ML-r2SCAN+rVV10 with HSE06 band edges gives interstitial Mg in MgZnS2 in I-42d (in the growth that favours it most) (remark: further charges may be stable) a formation energy (E_F = E_g/2) of 1.8 eV. ML-r²SCAN gives FrSeF5 in Pnma (remark: without LO-TO splitting) a highest optical phonon frequency at Γ of 648 cm^-1. ML-r2SCAN with HSE06 band edges predicts that the GdSi/AlGaN2(000-1) interface (remark: this method failed a lab check; 4f levels left out) has an n-type barrier height of 1.8 eV. ML-r²SCAN gives trigonal C2Ta3W in P-3m1 a ħω_p of 4.3 eV. ML-r2SCAN+rVV10 predicts that cubic Li3TaTe4 in P-43m (temperature: 300) has a r2SCAN-BTE orientationally averaged lattice thermal conductivity at 300 K in the isotopically pure limit of 1.1 W/mK. ML-r2SCAN+U gives monoclinic Ge2MnO5 in C2/c a bulk modulus of 176 GPa. ML-r²SCAN gives the (0001) surface of Cu2(SO4)3 in R-3 (from the bulk band edges) an ionisation energy of 8.5 eV. ML-r2SCAN+rVV10 with HSE06 band edges predicts that monoclinic SrBi2O4(100) covered by hexagonal Hf3Al3C5(0001) (remark: this method failed a lab check) has an n-type barrier height of 0.3 eV.